These calculated values have been blurred a little, so none is exact

1. c-Si, defect pair of substitutional Se and substitutional Te: approximate HSE06 hybrid DFT binding energy (positive if they attract) (Se_Si(+1) + Te_Si(+1) → Se_Si–Te_Si(+2)) 0.86 eV
2. o-HfO2 (Pca21), defect pair of a Mg atom occupying a Hf lattice site and a Ti atom occupying a Hf lattice site: approximate HSE06 hybrid DFT binding energy (positive if they attract) (Mg_Hf(-2) + Ti_Hf(-1) → Mg_Hf–Ti_Hf(-3)) -0.09 eV
3. HfO4Zr (Pc), defect pair of a Ga atom occupying a Hf lattice site and a W atom occupying a Hf lattice site, ordered alloy structure: approximate HSE06 hybrid DFT (remark: a level of Ga_Hf–W_Hf may be missing) binding energy (positive if they attract) (Ga_Hf(-1) + W_Hf(+1) → Ga_Hf–W_Hf(0)) 0.61 eV
4. 4H-CSi, defect pair of a B atom occupying a C lattice site and a Be atom occupying a Si lattice site: approximate HSE06 hybrid DFT (remark: B_C–Be_Si can rearrange into a lower defect) binding energy (positive if they attract) (between neutral defects) 2.17 eV